Output of a DFT surrogate:

formula, space group, theory, max. energy harvesting FoM [GPa]
La3BeCrS7, P63, ML-r2SCAN and HSE06, 2.99